Estimated by a model fitted to DFT

| formula | functional | remark | work of separation [J/m²] |
|---|---|---|---|
| Fd-3m Pd13Te3 (111) on top of P63/mmc Mg (10-10) | ML-estimated r2SCAN+rVV10 | - | 3.22 |
| Pm-3m FeCo (110) on top of F-43m GaSb (100) | ML-estimated r2SCAN+rVV10 | this method failed a lab check: work of separation | 2.27 |
| P4/nmm InBi (001) on top of P63/mmc Ti2AlC (0001) | ML-estimated r2SCAN+rVV10 | - | 2.61 |
| P63/mmc Zn (0001) on top of R-3m CaCN2 (11-20) | ML-estimated r2SCAN+rVV10 | this method failed a lab check: work of separation | 0.61 |
| Pm-3m TmTl (100) on top of P-62m TaN (10-11) | ML-estimated r2SCAN+rVV10 | - | 3.19 |
| P4/mmm TiAl (001) on top of Cmcm ScGe2 (010) | ML-estimated r2SCAN+rVV10 | - | 5.34 |
| Ca (001) deposited on YTaO4 (−111) | ML-estimated r2SCAN+rVV10 | this method failed a lab check: a work of adhesion's change between two substrates | 1.13 |
| Fm-3m LaMg3 (110) on top of Fm-3m PtIn2 (110) | ML-estimated r2SCAN+rVV10 | - | 2.1 |
| Im-3m V (110) on top of Fd-3m C (111) | ML-estimated r2SCAN+rVV10 | this method failed a lab check: work of separation | 6.39 |
| P4/mbm Hf3Ge2(100) on P6/mmm YGa2(11-20) | ML-estimated r2SCAN+rVV10 | - | 2.33 |
| Pnma NiSi (001) on top of Pm-3m HoMg (110) | ML-estimated r2SCAN+rVV10 | - | 3.16 |
| Fd-3m LaNi2(110) on Fm-3m Co(110) | ML-estimated r2SCAN+rVV10 | - | 3.97 |